## glassy Li11La10.6Zr10.6Y10.1O57.7
ML-r2SCAN results
remark: a learned potential made the glass
static dielectric constant: 20.7